Ru7Co4Ga (P4/mmm) was studied in ML-r2SCAN, where its estimated bandgap equals 0.00 eV.